Approximate values from a learned model:

Y3CdSc3S8 (space group R-3m)
functional: ML-DFT-r2SCAN
speed of sound (longitudinal): 6.07 km/s